1. RbNb9C6As6 (0001) surface (P-31m): ML-BEEF-vdW, on RPBE's structures energy of adsorption Ead of hydrogen at the BEEF-vdW level 0.37 eV
2. Sm2Ni2In (010) surface (Cmmm): ML-RPBE DFT-RPBE adsorption energy E_ads of H -0.60 eV
3. InGaSe (Cmcm), (131) surface: ML-r2SCAN F adsorption energy (r2SCAN) -0.92 eV
4. ordered NiAl0.5Ga0.5 (111) surface (P4/mmm): ML-r2SCAN energy of adsorption of CH3 (r²SCAN meta-GGA) 0.63 eV
5. LiAl3Co4Ni12 (P212121), (010) surface: ML-RPBE DFT-RPBE adsorption energy E_ads of S -2.00 eV
6. Ni2TaAl (10-13) surface (P63/mmc): ML-RPBE adsorption energy of CO calculated with the RPBE functional -1.90 eV
7. Li2Ga4Fe2GePb (P1), (011) surface: ML-RPBE adsorption energy of CO calculated with the RPBE functional -1.28 eV
8. NdMnIrBi2 (001) surface (I-4m2): an ML model of the study of adsorption in HSE06 (starting from r²SCAN's structures) HSE06-calculated oxygen adsorption energy ΔE_O -0.16 eV
9. KAu4Sn6 (111) surface (Fddd): ML-r2SCAN N adsorption energy (r2SCAN) 1.04 eV
10. PdAg4Sn (001) surface (Cmcm): ML-r2SCAN O adsorption energy (r2SCAN) 1.49 eV
11. Hf4GaP2 (130) surface (Cmcm): ML-RPBE adsorption energy of COOH calculated with the RPBE functional -2.13 eV
12. Pd5Co4Ge (C2/m), (100) surface: ML-r2SCAN F adsorption energy (r2SCAN) -0.33 eV
13. HfTi2Ge (010) surface (Cmcm): an ML model of the study of adsorption in HSE06 (starting from r²SCAN's structures) HSE06-calculated hydrogen adsorption energy ΔE_H -0.59 eV
14. Au4Si (I-42m), (001) surface: ML-RPBE adsorption energy of OH calculated with the RPBE functional 0.12 eV
15. Sr3Gd21Si4Sb8 (111) surface (Cmm2): ML-RPBE DFT-RPBE adsorption energy E_ads of H -0.93 eV
16. CaHf2Mn8Ge2B4 (111) surface (P-43m): ML-RPBE DFT-RPBE adsorption energy E_ads of H -0.82 eV
17. Mn2InTaO6 (R3), (0001) surface: an ML model of the study of adsorption in HSE06 (starting from r²SCAN's structures) HSE06-calculated hydrogen adsorption energy ΔE_H 0.58 eV
18. PdAs2O6 (palladium metaarsenate) (Pmna), (210) surface plane: an ML model of the study of adsorption in HSE06+D4 (starting from r²SCAN's structures) adsorption energy of oxygen from HSE06 with the D4 dispersion correction 2.97 eV
19. ZnSiP2 (zinc silicon phosphide) (I-42d), (110) surface plane: an ML model of the study of adsorption in HSE06 (starting from r²SCAN's structures) HSE06-calculated sulfur adsorption energy ΔE_S -0.08 eV
20. GaAl2GeSiAs3 (11-20) surface (R3m): ML-r2SCAN energy of adsorption of NH (r²SCAN meta-GGA) -0.20 eV
21. VFePd (100) surface (P4/nmm): ML-RPBE DFT-RPBE adsorption energy E_ads of H -0.59 eV
22. Pd4Au3Pb (114) surface (I4/mmm): ML-RPBE adsorption energy of OH calculated with the RPBE functional 0.91 eV
23. Sn2WSi2 (201) surface (P4/mbm): ML-BEEF-vdW, on RPBE's structures energy of adsorption Ead of hydrogen at the BEEF-vdW level -0.34 eV
24. Sc3Ga5O12 (Ia-3d), (110) surface: an ML model of the study of adsorption in HSE06+D4 (starting from r²SCAN's structures) adsorption energy of fluorine from HSE06 with the D4 dispersion correction -0.49 eV
25. Bi4As3 (R-3m), (10-11) surface: an ML model of the study of adsorption in HSE06 (starting from r²SCAN's structures) HSE06-calculated hydrogen adsorption energy ΔE_H 0.17 eV
26. Ir8Rh7 (123) surface (P4/m): ML-r2SCAN energy of adsorption of CO (r²SCAN meta-GGA) -2.31 eV
27. Co2Sn (111) surface (Cmcm): ML-r2SCAN F adsorption energy (r2SCAN) -0.50 eV
28. PdAu3Ga2 (010) surface (C2/m): ML-RPBE DFT-RPBE adsorption energy E_ads of C 4.06 eV
29. CsHf4C5 (010) surface (Immm): ML-r2SCAN F adsorption energy (r2SCAN) -1.58 eV
30. Lu2CoAl3 (0001) surface (P63/mmc): ML-RPBE adsorption energy of OH calculated with the RPBE functional -1.79 eV
31. Th6N5 (101) surface (C2/m): an ML model of the study of adsorption in HSE06+D4 (starting from r²SCAN's structures) adsorption energy of hydrogen from HSE06 with the D4 dispersion correction -0.94 eV
32. MgInSi (101) surface (Pnma): ML-RPBE DFT-RPBE adsorption energy E_ads of S -1.28 eV